Estimates from a network trained on simulations for real and hypothetical materials (not simulated directly):

melt-quenched amorphous Si22.5B18.4O32.5N26.6 by ML-r2SCAN+rVV10 (remark: a learned potential made the glass) -> Young's modulus of elasticity 103 GPa
AlxGa1−xSb (x = 0.875)/In0.3125Ga0.6875As0.3125Sb0.6875 heterojunction grown on GaSb(001) by ML-HSE06 with spin–orbit coupling (remark: this method failed a lab check) -> E_v(Al0.875Ga0.125Sb) - E_v(In0.3125Ga0.6875As0.3125Sb0.6875) -0.26 eV
AgCdInSe3 (Cm), Co substituting for Cd (CoCd), at the chemical potential limit most favorable to the defect by ML-r2SCAN+rVV10 with HSE06 band edges (remark: further charges may be stable) -> formation energy with the Fermi level at midgap 0.33 eV
Pd4Pt3Ag (C2/m) by ML-DFT-r2SCAN -> formation energy per atom -0.02 eV atom⁻¹
melt-quenched amorphous Si0.653C0.347:H (28 at.% H, ρ = 2.307 g/cm³) by ML-r2SCAN+rVV10 (remark: a learned potential made the glass) -> ΔE_form 0.13 eV atom⁻¹
Amm2 KNbO3(010) on P3221 SiO2(10-11), fit 2 by ML-r2SCAN+rVV10 with HSE06 band edges -> E_v(KNbO3) - E_v(SiO2) 1.28 eV
elemental manganese (I-43m), isolated Si impurity by ML-DFT-r2SCAN -> solution enthalpy referenced to the pure solute element -0.95 eV
ZnCr2VN2 (P6_3/mmc) by ML-DFT-PBEsol -> electrical resistivity at 300 K 106 micro-ohm cm
CaCoP (P2_1/m) by ML-DFT-r2SCAN -> Drude plasma energy ħΩ_p 2.28 eV
Ce4ZrO10 (R-3m) by ML-DFT-r2SCAN -> valence-band hole effective mass 1.96 mₑ
Mg8Be21Cd3S32 (P1) by ML-G0W0 with spin-orbit coupling -> predicted E_gap 5.02 eV
Ca2LaKF8 (P-1) by ML-r2SCAN+rVV10 (remark: without LO-TO splitting) -> ω_max(Γ) 428 cm⁻¹